Approximate values from a learned model for materials that may not exist (not calculations)

At the ML-r²SCAN level, CrKO$_{4}$Rb in P2$_{1}$/m, no. 11 shows an electron density of states mass of 11.6 m_e.

At the ML-r²SCAN level, La$_{2}$Mg$_{5}$Pd in Pbam, no. 55 shows a unscreened plasma energy of free electrons of 2.66 eV.